Machine-learning estimates, not calculations

4H-SiC [P63mc], Bi on the C site next to a F interstitial by ML-estimated HSE06 -> binding energy (positive if they attract) (between neutral defects) 3.88 eV
wurtzite ZnO, Mn_i interstitial beside S at an O site by surrogate HSE06 -> complex binding energy, S_O(0) + Mn_i(0) → S_O–Mn_i(0) 0.03 eV
molybdenite (MoS2) [P63/mmc], substitutional Ga on the Mo site in the first coordination shell of Re substituting for Mo by ML-HSE06 -> neutral binding energy 1.3 eV
zinc-blende InP, nearest-neighbor pair of a vacant In site and As replacing a P atom by estimated HSE06 -> charge-conserving binding energy for As_P(0) + v_In(0) + h⁺ → As_P–v_In(+1) 0.99 eV
polar orthorhombic HfO2, Nb_Hf-Si_Hf complex by ML-HSE06 -> association energy for Nb_Hf(-3) + Si_Hf(-2) → Nb_Hf–Si_Hf(-5) -0.43 eV
Hf0.5Zr0.5O2 in hafnia's polar orthorhombic form, with Hf and Zr in alternate (001) planes, Zn atom occupying a Hf site beside Si in place of one Zr atom by ML-estimated HSE06 -> binding energy in the neutral charge state 1.01 eV
quartz (SiO2) [P3221], Cu_i interstitial beside a vacant Si site by ML-predicted HSE06 -> binding energy of the complex formed via v_Si(-1) + Cu_i(+1) → v_Si–Cu_i(0) 4.48 eV
cubic Y2O3 [Ia-3], In_Y substitutional defect and a single F atom replacing O on neighbouring sites by ML-HSE06 -> binding energy (positive if they attract) (Fermi level at the conduction band's bottom) 0.17 eV
zinc-blende SiGe [F-43m], Au_Si-N_i complex, an ordered alloy by ML-estimated HSE06 -> energy gain upon Au_Si(0) + N_i(0) → Au_Si–N_i(0) 0.76 eV
zinc-blende ZnS, single Na atom replacing Zn and one F atom in an interstitial position on neighbouring sites by ML-HSE06 -> binding energy associated with Na_Zn(-1) + F_i(0) → Na_Zn–F_i(-1) 0.59 eV
tetragonal SrTiO3 [I4/mcm], Na_Sr-Sn_Sr complex by ML-HSE06 -> fixed-charge binding energy for Na_Sr(-1) + Sn_Sr(+2) → Na_Sr–Sn_Sr(+1) 0.04 eV
α-Al2O3, C_Al-Te_O pair by ML-HSE06 -> binding energy (positive if they attract) (between neutral defects) 2.35 eV